formula  space group  functional  result
Sr₂InAsO₆  C2/m  ML-HSE06  ε_inf 3.79
NH₄PbCl₃  Pnma  ML-HSE06  ε_inf 3.52
CaW₂TeO₉  P2₁  ML-HSE06  ε_inf 4.00
AlPS4  P3121  ML-HSE06  ε_inf 4.17
ErWO4Br  Pnnm  ML-HSE06  ε_inf 3.46
LiMgO₂ (lithium magnesium oxide)  Pmmn  ML-HSE06, on the structure from r2SCAN+U  ε_inf 2.95
LaTcSnTe₄Mo₂S₂  P-1  ML-r2SCAN  ε_inf 17.1
CaMnF6  R-3  ML-r2SCAN+U and HSE06  ε_inf 2.26
Ca₂FeO₃I  P-62m  ML-r2SCAN+U+rVV10 and HSE06  ε_inf 4.25
BiRuO4  P21/c  ML-r2SCAN+U and HSE06  ε_inf 10.9
BaFe6As4O20  Pm  ML-HSE06  ε_inf 3.91
Ba3LaP3  R3c  ML-r2SCAN  r2SCAN electronic dielectric constant 9.4